Machine-learning estimates for materials that may not exist

When trigonal Cs2SeO3 in P-3m1, no. 164 is calculated with ML-r2SCAN meta-GGA (remark: without LO-TO splitting), the maximum zone-center phonon frequency (no LO-TO splitting) is 799 1/cm.
We ran ML-r²SCAN+rVV10 with HSE06 band edges on cubic TiN(100) on a zircon-type YVO4(100) substrate (remark: this method failed a lab check) and found that its Φ_Bn is 0.29 eV.
When monoclinic Na2AlRhO4 in P21/m, no. 11 is calculated with ML-r²SCAN+U, the rigidity modulus is 90 GPa.
We ran ML-r²SCAN+U+rVV10 on the (101) face of orthorhombic Ag2CoF5 in Pbam, no. 55 and found that its surface energy per unit area is 0.61 J m-2.
When orthorhombic CuRhTe3 in Cmc21, no. 36 is calculated with ML-r²SCAN+rVV10, the predicted bandgap energy is 0.00 eV.
We ran ML-r2SCAN meta-GGA on the (100) face of orthorhombic CsTlTiO3 in Cmcm, no. 63 and found that its ionization potential is 4.37 eV.
We ran ML-r²SCAN with HSE06's shift on amorphous Hf76Ga24 oxide (remark: a learned potential made the glass; this method failed a lab check) and found that its predicted E_Tauc is 5.29 eV.
When GaN/In0.0625Al0.625Ga0.3125N on GaN(10−10) is calculated with ML-HSE06 + spin-orbit coupling (remark: this method failed a lab check), the conduction band step from GaN to In0.0625Al0.625Ga0.3125N is 0.43 eV.